Estimated by a model fitted to DFT

When rhombohedral B13C2(01-12) with a trigonal Ti3O(0001) overlayer is calculated with ML-r2SCAN+rVV10, the W_sep is 6.5 J m⁻².